Estimated by a model fitted to DFT

compound, space group, system, theory, result
hexagonal BN, -, Sc_B–K_B, ML-estimated HSE06 hybrid DFT, "Eb (neutral defects, > 0 is attractive) 1.65 eV"
rhombohedral LaAlO3, R-3c, Ca on La's site next to interstitial Cu, surrogate HSE06 hybrid DFT, "Eb (Ca_La (q = -1) + Cu_i (q = +2) -> (Ca_La-Cu_i) (q = +1), > 0 is attractive) 0.78 eV"
baddeleyite-type HfO2, -, defect pair of vanadium in an interstitial position and a niobium-for-hafnium substitution, ML-predicted HSE06 hybrid DFT, "Eb (Nb_Hf (q = 0) + vanadium_i (q = +1) -> (Nb_Hf-vanadium_i) (q = +1), > 0 is attractive) 0.53 eV"
β-Ga2O3, -, H_i–Cl_i, ML-HSE06 hybrid DFT, "Eb (Cl_i (q = +1) + H_i (q = +1) -> (Cl_i-H_i) (q = +2), > 0 is attractive) -0.03 eV"
zinc-blende InP, F-43m, Ga on In's site next to Sn on In's site, estimated HSE06 hybrid DFT, "Eb (EF = Ev + Eg/2, > 0 is attractive) 0 eV"
B4 ZnO, -, N_i–Na_Zn, estimated HSE06 hybrid DFT, "Eb (neutral defects, > 0 is attractive) 2.12 eV"
diamond-cubic Ge, "Fd-3m, no. 227", P_Ge–Cr_Ge, surrogate HSE06 hybrid DFT, "Eb (Cr_Ge (q = 0) + P_Ge (q = +1) -> (Cr_Ge-P_Ge) (q = +1), > 0 is attractive) 0.25 eV"
diamond cubic Si, Fd-3m, interstitial Cr next to interstitial F, estimated HSE06 hybrid DFT, "Eb (EF = Ev + Eg/2, > 0 is attractive) 0.59 eV"
sapphire (Al2O3), -, S_O–Be_Al, ML-HSE06 hybrid DFT, "Eb (neutral defects, > 0 is attractive) 1.91 eV"
bixbyite In2O3, Ia-3, P on O's site next to Ta on In's site, ML-predicted HSE06 hybrid DFT, "Eb (neutral defects, > 0 is attractive) 1.7 eV"
rutile GeO2, P42/mnm, interstitial Ni next to interstitial Ni, ML-estimated HSE06 hybrid DFT, "Eb (Ni_i (q = +2) + Ni_i (q = +2) -> (Ni_i-Ni_i) (q = +4), > 0 is attractive) -1.34 eV"
B1 MgO, -, Cr_i–Ga_Mg, ML-estimated HSE06 hybrid DFT, "Eb (Ga_Mg (q = -1) + Cr_i (q = 0) -> (Ga_Mg-Cr_i) (q = -1), > 0 is attractive) 0.93 eV"
low quartz (SiO2), -, K_i–Cu_i, ML-predicted HSE06 hybrid DFT, "Eb (Cu_i (q = -1) + K_i (q = +1) -> (Cu_i-K_i) (q = 0), > 0 is attractive) 1.93 eV"
alpha-BeO, -, La_Be–B_Be, ML-estimated HSE06 hybrid DFT, "Eb (B_Be (q = -1) + La_Be (q = +1) -> (B_Be-La_Be) (q = 0), > 0 is attractive) 1.84 eV"
wurtzite GaN, P63mc, Ge on Ga's site next to interstitial Li, ML-HSE06 hybrid DFT, "Eb (Ge_Ga (q = +1) + Li_i (q = +1) -> (Ge_Ga-Li_i) (q = +2), > 0 is attractive) -0.48 eV"
wurtzite AlN, "P63mc, no. 186", Zr_Al–Fe_Al, ML-estimated HSE06 hybrid DFT, "Eb (Fe_Al (q = -1) + Zr_Al (q = -1) -> (Fe_Al-Zr_Al) (q = -2), > 0 is attractive) 0.38 eV"